| Compound | Space group | Case | Functional | Remark | Result |
|---|---|---|---|---|---|
| ZnTe0.75S0.25–Hg0.6875Zn0.3125S0.375Te0.625 heterointerface (substrate: Zn0.575Cd0.425Se(001)) | - | - | ML-HSE06 + SOC | this method failed a lab check | valence band offset Ev(ZnS0.25Te0.75) − Ev(Hg0.6875Zn0.3125S0.375Te0.625) -0.27 eV |
| bcc niobium | - | dilute Pt impurity | ML-DFT-r2SCAN | - | enthalpy of dissolution of the solute from its elemental form -1.91 eV |
| NaMoSe3 | P3m1 | - | ML-r2SCAN+U | without LO-TO splitting | highest Γ-point phonon frequency 322 cm^-1 |
| NaCaCuSi | Cc | at 300 K | ML-DFT-r2SCAN | - | lattice thermal conductivity κ_pure of isotopically pure material 1.98 W/mK |
| POF | #162 | - | ML-DFT-r2SCAN | - | total (electronic + ionic) dielectric constant 4.11 |
| MgAg2In | #160 | - | ML-DFT-r2SCAN | - | E_f -0.12 eV per atom |
| FrSr2LiY2F12 | P21/m | - | ML-DFT-r2SCAN | - | estimated band-gap energy 7.49 eV |
| Ac5IrPb2(100) surface | #55 | - | ML-r2SCAN+rVV10 | - | surface energy per unit area 0.82 J m-2 |
| Ca2Ge3O8 | #12 | - | ML-r2SCAN, averaged at 300 K, over all directions | - | avg. mh* 4.2 m_e |
| Nb4AlC3 | #194 | neutral missing Al atom (v_Al), μ_Al at the Al-rich limit | ML-DFT-r2SCAN | - | E_f 2.47 eV |
| amorphous Sb34Se66 | - | - | ML-r2SCAN+rVV10 | a learned potential made the glass | formation energy per atom (E_form) -0.14 eV per atom |
| Sm2TlSe | Cmcm | (010) surface | ML-DFT-r2SCAN | - | vacuum work function 2.99 eV |